Estimated by a model fitted to DFT

crystal	method	remark	work of separation [J/m²]
Mo₂GaC (101̄0) grown on ScPdSb (100)	ML-r2SCAN+rVV10	this method failed a lab check: work of separation	1.62
Pnnm CrB4(100) on Fm-3m InTe(100)	ML-r2SCAN+rVV10	-	2.59
Pnma SrNbO3(100) on Cmm2 V2MoO8(010)	ML-r2SCAN+rVV10	this method failed a lab check: work of separation	3.08
CoPt (100) grown on Hf₃AlN (001)	ML-r2SCAN+rVV10	-	4.36